A machine-learned model estimated all of the following values to approximate the stated functional; they are not calculations or measurements. Some random noise has been added.

For the interfacial segregation energy (energy at the preferred interface site, taking the semiconductor interior as zero) for a substitutional Ga atom located at the Si(111)/ZrIr3 boundary (remark: an idealized interface), the estimated r2SCAN value is about -0.8 eV.
Estimated binding energy (drop in energy from two distant neutral defects to one neutral pair) for La on the Si sublattice next to vanadium occupying one Si site in SiGe (F-43m) (estimated HSE06): 1.85 eV.
Going by estimated r2SCAN, the segregation energy for an interface between Nb and Si(110) containing the vanadium interstitial (remark: an idealized interface) should be -2.32 eV.
Checked the estimated HSE06 pairing energy (isolated neutral defects minus neutral pair, positive if bound) for the 1NN complex of a single Au interstitial with substitutional Nb on the Si site in HfSiO4 and got 3.54 eV.
The short answer is that the estimated HSE06 neutral-pair binding energy (positive when the pair is more stable than its separate neutral parts) for an extra Ru atom between lattice sites paired with the W_i defect at nearest-neighbour distance in HfSiO4 is 1.5 eV.
Checked the estimated r2SCAN relaxed separation work for the Nb(110)/rock salt-type LiF(110) interface after the addition of Ti at a coverage of 2/3 ML (remark: not checked against measurements) and got 1.4 J/m2.
At the estimated r2SCAN level, the segregation energy (minimum dopant energy over interface sites minus its energy within the semiconductor) for the Rh/Si(111) heterointerface hosting the Sc interstitial (remark: an idealized interface) is about -3.4 eV.
Estimated r2SCAN+rVV10 predicts the work of separation for the Zn(0001)-on-β-NaFeO2-type LiGaO2(100) interface carrying 0.13 ML of C (remark: this method failed a lab check: a work of adhesion's change between two substrates) to be about 1.6 J/m².
The estimated r2SCAN+rVV10 prediction for the relaxed adhesion energy (work per area to split the interface, minimized over which surface keeps the impurity) of a film of Mg(0001) on TiB(101) (FeB structure) with 9.5e14 F atoms per square centimetre at the interface (remark: this method has passed no lab check, and failed one on pairs that react) is about 2.02 J/m2.
As for one N atom in an interstitial position as a nearest neighbour of an interstitial Al atom in ZrO2 (P21/c), the pairing energy (isolated neutral defects minus neutral pair, positive if bound) with estimated HSE06 comes out at about 4.1 eV.
Going by estimated r2SCAN+rVV10, the relaxed work of separation (cost per unit area of detaching the film, with the impurity on the more favourable face) for Ag(001)/quartz-type SiO2(0001) with B at a coverage of 0.67 ML between film and substrate (remark: this method failed a lab check: a work of adhesion's change between two substrates) should be 0.4 J/m2.
Estimated energy of segregation (dopant at the optimal interface site minus dopant in the semiconductor) for Ga at a site normally held by Ge at the interface that Ge(110) forms with CaGe (remark: an idealized interface) (estimated r2SCAN): -0.5 eV.
Estimated HSE06 predicts the defect-pair binding energy (all species neutral, positive for attraction) for the N_i defect next to Fe at an interstitial site in anatase TiO2 to be 2.9 eV.
For N on the Si sublattice in the interfacial region of NiGe (MnP type)/Si(111) (remark: an idealized interface), the interfacial segregation energy (energy at the preferred interface site, taking the semiconductor interior as zero) expected from estimated r2SCAN is -1.64 eV.
For zinc-blende InP with an extra Na atom between lattice sites sitting right next to Na occupying one In site, the neutral-state binding energy at the estimated HSE06 level of theory is 2.1 eV.
